Output of a DFT surrogate for known or invented materials (not simulated directly).

CuAsO (I4/mmm); ML-r2SCAN; vibrational Helmholtz free energy at 298 K -4 meV atom⁻¹
LiYZrSe4 (Imma); ML-r²SCAN+rVV10; vibrational Helmholtz free energy at 298 K -28 meV atom⁻¹
MnWC2 (R3m); ML-r2SCAN; vibrational Helmholtz free energy at 298 K 57 meV atom⁻¹
MgLi2Ge2Te4 (R-3m); ML-r²SCAN+rVV10; vibrational Helmholtz free energy at 298 K -44 meV atom⁻¹
Cu5Y2B4O14 (P-1); ML-r2SCAN; vibrational Helmholtz free energy at 298 K 63 meV atom⁻¹
ordered ScGe0.25Si1.75 (P-1); ML-r2SCAN; vibrational Helmholtz free energy at 298 K 13 meV atom⁻¹
Ge3HfO (Cmcm); ML-r2SCAN; vibrational Helmholtz free energy at 298 K -8 meV atom⁻¹
Li2PtF6 (lithium hexafluoroplatinate(IV)) (I4/mmm); ML-r2SCAN; vibrational Helmholtz free energy at 298 K 27 meV atom⁻¹
Na4Sc3Te3O12BH4 (P-43n); ML-r2SCAN; vibrational Helmholtz free energy at 298 K 66 meV atom⁻¹
Ba6TiTe8 (Fm-3m); ML-r2SCAN; vibrational Helmholtz free energy at 298 K -74 meV atom⁻¹
AlCdIO6 (P-31c); ML-r2SCAN; vibrational Helmholtz free energy at 298 K 56 meV atom⁻¹
Cr4HgCuSe8 (F-43m); ML-r2SCAN; vibrational Helmholtz free energy at 298 K -25 meV atom⁻¹
HgCd3Cs3As4 (P4/nmm); ML-r²SCAN+rVV10; vibrational Helmholtz free energy at 298 K -72 meV atom⁻¹
Ho4Cu5Bi2O14 (P-1); ML-r2SCAN; vibrational Helmholtz free energy at 298 K 20 meV atom⁻¹
Co3GeSi2 (P6/mmm); ML-r2SCAN; vibrational Helmholtz free energy at 298 K 15 meV atom⁻¹
Sr4FeSbO8 (Cmmm); ML-r²SCAN+U; vibrational Helmholtz free energy at 298 K 18 meV atom⁻¹
CoLiF4 (P2_1/c); ML-r²SCAN+U; vibrational Helmholtz free energy at 298 K 27 meV atom⁻¹
MnTeSe4 (P-1); ML-r²SCAN+rVV10; vibrational Helmholtz free energy at 298 K -44 meV atom⁻¹
AlMnLa2 (Fm-3m); ML-r2SCAN; vibrational Helmholtz free energy at 298 K -55 meV atom⁻¹
Bi2Se2Te (R3m); ML-r²SCAN+rVV10; vibrational Helmholtz free energy at 298 K -69 meV atom⁻¹
NaNO3 (nitrate of soda) (R-3c); ML-r2SCAN; vibrational Helmholtz free energy at 298 K 61 meV atom⁻¹
Ti3O3N2 (Cm); ML-r2SCAN; vibrational Helmholtz free energy at 298 K 56 meV atom⁻¹
UNa2F6 (Immm); ML-r²SCAN+U; vibrational Helmholtz free energy at 298 K 2 meV atom⁻¹
Fe2SrCa2O6 (I4/mmm); ML-r²SCAN+U; vibrational Helmholtz free energy at 298 K 26 meV atom⁻¹